Machine-learning estimates, not calculations

crystal, symmetry, case, theory, result
ZnSe, F-43m, "migration of interstitial Sn, zinc-blende, charge 0", ML-predicted r2SCAN, rate-limiting migration barrier 0.72 eV
LaAlO3, -, "S interstitial carrying total charge 0, rhombohedral", ML-r2SCAN, long-range migration barrier 1.21 eV
Y3Al5O12, Ia-3d, "interstitial Ge diffusion, garnet, charge +4", ML-estimated r2SCAN, migration barrier 1.47 eV
4H-SiC, -, substitutional Lu on the Si sublattice diffusing with a Si vacancy carrying total charge +3, surrogate HSE06, long-range migration barrier 5.02 eV
ZrO2, P42/nmc, "Fe_int in the 0 charge state, tetragonal", ML-estimated r2SCAN, rate-limiting migration barrier 1.6 eV
Rh, -, "As on Rh moving with a neighbouring V_Rh, fcc", ML-r2SCAN, migration barrier 1.39 eV
CoSi2, Fm-3m, "substitutional Mo on the Si sublattice diffusing with a Si vacancy, fluorite-type", ML-predicted r2SCAN, migration enthalpy 2.1 eV
silicon, -, "interstitial vanadium diffusion, +1 charge state", ML-predicted r2SCAN meta-GGA, migration barrier 1.18 eV
rhombohedral LiTaO3, -, Si interstitial in the +4 charge state, ML-predicted HSE06, rate-limiting migration barrier 2.78 eV
HfO2, -, "+2 state of Te_O + V_O complex, polar orthorhombic", surrogate r2SCAN, rate-limiting migration barrier 2.27 eV
CdTe, -, "Ti interstitial carrying total charge +3, zinc-blende", ML-predicted r2SCAN, kinetic barrier to long-range diffusion 1.22 eV
wurtzite GaN, -, Te interstitial carrying total charge +2, surrogate r2SCAN, migration enthalpy 1.27 eV
SiGe, -, "mobile interstitial Ta in charge state +2, ordered zinc-blende", ML-predicted r2SCAN, rate-limiting migration barrier 2.22 eV
TiO2, -, "Ca_Ti–V_Ti complex with charge -6, anatase", ML-estimated HSE06, long-range migration barrier 2.18 eV
SnO, P4/nmm, "interstitial Co atoms carrying total charge 0, tetragonal", surrogate r2SCAN, energy barrier for diffusion (excluding formation) 0.47 eV
GaP, F-43m, "Mo in interstitial configuration in the +1 charge state, zinc-blende", ML-estimated r2SCAN, migration barrier 1.21 eV
Sc2O3, -, "Hf in interstitial configuration with charge +2, bixbyite", ML-estimated r2SCAN, long-range migration barrier 2.28 eV
La2O3, P-3m1, "Se_O-V_O pair in charge state 0, hexagonal", surrogate HSE06, migration barrier 3 eV
SiO2, -, "Ga on interstitial sites [-1], α-quartz", ML-estimated HSE06, energy barrier for diffusion (excluding formation) 0.68 eV
bulk 2H-WS2, -, Sb_i^+3, ML-HSE06, migration barrier 1.54 eV
Ga2O3, -, "diffusing Hf interstitials in charge state +2, β-phase", ML-estimated r2SCAN, activation energy for migration 1.88 eV
WSe2, P63/mmc, "As(i) with charge +1, bulk 2H", ML-predicted HSE06, migration barrier 1.04 eV
GeO2, -, "B_i with charge +3, α-quartz", surrogate r2SCAN, activation energy for migration 0.79 eV